Surrogate-model predictions for known or invented materials (not first-principles results)

| crystal | theory | remark | result |
|---|---|---|---|
| AlSb0.125As0.875/Zn0.75Hg0.25S heterojunction, pseudomorphic on In0.125Ga0.875As(110) | ML-HSE06+SOC | this method failed a lab check | valence band offset of AlAs0.875Sb0.125 with respect to Hg0.25Zn0.75S 0.95 eV |
| In0.8125Ga0.1875As0.4375P0.5625/InP heterojunction, pseudomorphic on GaAs(001) | ML-HSE06+SOC | this method failed a lab check | valence band offset of In0.8125Ga0.1875As0.4375P0.5625 with respect to InP 0.26 eV |
| In0.625Ga0.375As0.1875P0.8125/AlAs0.5Sb0.5 on InP(001) | ML-HSE06+SOC | this method failed a lab check | valence band offset of In0.625Ga0.375As0.1875P0.8125 with respect to AlAs0.5Sb0.5 -0.21 eV |
| MgSe0.8125S0.1875/Zn0.5625Mg0.4375S0.0625Se0.6875Te0.25 heterojunction, pseudomorphic on GaAs(110) | ML-HSE06+SOC | this method failed a lab check | valence band offset of MgS0.1875Se0.8125 with respect to Zn0.5625Mg0.4375S0.0625Se0.6875Te0.25 -1.10 eV |
| MgS0.75Se0.125Te0.125/In0.3125Al0.6875As0.75Sb0.25 heterojunction, pseudomorphic on GaAs(001) | ML-HSE06+SOC | this method failed a lab check | valence band offset of MgS0.75Se0.125Te0.125 with respect to In0.3125Al0.6875As0.75Sb0.25 -1.79 eV |
| Ge0.5Si0.5/Al0.75In0.25As heterojunction, pseudomorphic on Si(001) | ML-HSE06+SOC | this method failed a lab check | valence band offset of Si0.5Ge0.5 with respect to In0.25Al0.75As 0.36 eV |
| Ge0.90625Si0.09375/Al0.875In0.125As heterojunction, pseudomorphic on Ge(001) | ML-HSE06+SOC | this method failed a lab check | valence band offset of Si0.09375Ge0.90625 with respect to In0.125Al0.875As 1.01 eV |
| Al0.75In0.25P/AlP0.75As0.25 heterojunction, pseudomorphic on AlAs(001) | ML-HSE06+SOC | this method failed a lab check | valence band offset of In0.25Al0.75P with respect to AlAs0.25P0.75 -0.04 eV |
| Al0.25Ga0.75As0.6875P0.3125/MgS0.625Se0.1875Te0.1875 heterojunction, pseudomorphic on GaAs(001) | ML-HSE06+SOC | this method failed a lab check | valence band offset of Al0.25Ga0.75As0.6875P0.3125 with respect to MgS0.625Se0.1875Te0.1875 1.13 eV |
| In0.4375Ga0.5625Sb/In0.625Ga0.375P on InP(001) | ML-HSE06+SOC | this method failed a lab check | valence band offset of In0.4375Ga0.5625Sb with respect to In0.625Ga0.375P 1.27 eV |
| AlP0.5As0.5/Ga0.125Al0.875P heterojunction, pseudomorphic on Ge(110) | ML-HSE06+SOC | this method failed a lab check | valence band offset of AlAs0.5P0.5 with respect to Al0.875Ga0.125P 0.12 eV |
| GaP0.5625As0.4375/GaP heterojunction, pseudomorphic on In0.4375Ga0.5625P(001) | ML-HSE06+SOC | this method failed a lab check | valence band offset of GaAs0.4375P0.5625 with respect to GaP 0.13 eV |
| Zn0.8125Cd0.0625Mg0.125Te/In0.8125Al0.1875P on InP(001) | ML-HSE06+SOC | this method failed a lab check | valence band offset of Zn0.8125Cd0.0625Mg0.125Te with respect to In0.8125Al0.1875P 0.57 eV |
| Ga0.875In0.125As/In0.1875Al0.8125As0.75Sb0.25 heterojunction, pseudomorphic on GaSb(001) | ML-HSE06+SOC | this method failed a lab check | valence band offset of In0.125Ga0.875As with respect to In0.1875Al0.8125As0.75Sb0.25 0.31 eV |
| Ga0.8125In0.1875Sb/GaSb0.9375As0.0625 heterojunction, pseudomorphic on InP(001) | ML-HSE06+SOC | this method failed a lab check | valence band offset of In0.1875Ga0.8125Sb with respect to GaAs0.0625Sb0.9375 0.13 eV |
| GaP/Zn0.125Mg0.875S0.875Se0.125 on Ge(110) | ML-HSE06+SOC | this method failed a lab check | valence band offset of GaP with respect to Zn0.125Mg0.875S0.875Se0.125 1.95 eV |